## LaSiTaON glass (23.8 at.% La, 13.3 at.% Si, 2 at.% Ta, 48.8 at.% O and 12.2 at.% N)
an ML model of a learned potential results
density ρ: 5.4 g/cm^3

## SiTaLaON glass (17.3 at.% Si, 15.6 at.% Ta, 1.7 at.% La, 43.8 at.% O and 21.6 at.% N)
an ML model of a learned potential results
density ρ: 5.3 g/cm^3

## silicon scandium strontium oxide glass (Sc/(Si+Sc+Sr) = 0.33, Sr/(Si+Sc+Sr) = 0.23)
an ML model of a learned potential results
density ρ: 3.4 g/cm^3

## SiAlYON glass (22.7 at.% Si, 11.1 at.% Al, 4.6 at.% Y, 46.8 at.% O and 14.8 at.% N)
an ML model of a learned potential results
density ρ: 3.0 g/cm^3